These notes report only estimates from a machine-learned model of what the named methods would give, not calculations or measurements. Some random noise has been added.

Method: ML-estimated HSE06; property: neutral binding energy (referenced to the two isolated neutral defects, positive if pairing is favoured); structure: the nearest-neighbour configuration of the O vacancy and In at a site normally held by Ce in CeO2; value: about 1.2 eV.
Note on a complex of an interstitial Pd atom and Ca occupying one Si site at nearest-neighbour separation in Si2N2O: pair binding strength (energy by which the neutral pair lies below its separate neutral constituents) with ML-estimated HSE06 is 4.7 eV.
With the ML-estimated HSE06 functional, the pairing energy (isolated neutral defects minus neutral pair, positive if bound) for one Ag atom in place of a host Zr atom next to substitutional C on the Zr site in zircon, ZrSiO4 works out to 1.6 eV.
The pairing energy (isolated neutral defects minus neutral pair, positive if bound) for F at a site normally held by O directly beside the Zr_Ce substitutional defect in CeO2, according to ML-estimated HSE06, is about 1.4 eV.
The defect-defect binding energy that ML-estimated HSE06 assigns to a single vanadium interstitial and Si substituting for Hf in adjacent positions in the monoclinic HfO2 lattice (remark: all defects neutral) is 2.1 eV.
In ML-estimated HSE06, the neutral-state binding energy associated with the Mo_i defect as a nearest neighbour of a single Sc interstitial in Al2O3 (C2/m) is 1.3 eV.
Result for monolayer MoSe2 with one Al atom adsorbed on the sheet sitting right next to Bi substituting for Se, ML-estimated HSE06 level, binding energy (energy released when two neutral defects form a neutral pair): about 1.07 eV.
Note on a pair of adjacent defects in In0.5Ga0.5As, with In and Ga in alternate (001) planes (the real alloy is mostly random) comprising Na occupying one Ga site and an interstitial Au atom: defect-pair binding energy (all species neutral, positive for attraction) with ML-estimated HSE06 is 2.3 eV.
For the neutral-pair binding energy for a defect pair in ZnTe with the Ti_i defect next to the Ni_i defect, the ML-estimated HSE06 value is 1.4 eV.
For substitutional Mg on the Ga site next to the C_Sb substitutional defect in GaSb (F-43m), the pair binding strength (energy by which the neutral pair lies below its separate neutral constituents) at the ML-estimated HSE06 level of theory is 0.84 eV.
The binding energy (drop in energy from two distant neutral defects to one neutral pair) obtained with ML-estimated HSE06 for the Au-on-W substitution in the first coordination shell of the V_S defect in bulk 2H-WS2 is 1.8 eV.
The short answer is that the ML-estimated HSE06 pair stabilization energy (energy saved by combining two neutral defects into a neutral complex) for one S atom in place of a host O atom and the Ag_i defect on neighbouring sites in MgO (Fm-3m) is 0.6 eV.
ML-estimated HSE06 | the Cu_i defect and an interstitial Li atom in adjacent positions in the α-quartz SiO2 lattice | neutral binding energy (referenced to the two isolated neutral defects, positive if pairing is favoured) | 1.1 eV
With exchange and correlation described by ML-estimated HSE06, the neutral binding energy (referenced to the two isolated neutral defects, positive if pairing is favoured) for an extra Ni atom between lattice sites trapped at the Ga vacancy in GaAs is about 3.7 eV.
Within the ML-estimated HSE06 approximation, the pair binding energy (neutral charge states, negative if unbound) for one Be atom in place of a host Ti atom and S at an interstitial site in adjacent positions in the TiO2 (I41/amd) lattice takes the value 2.9 eV.
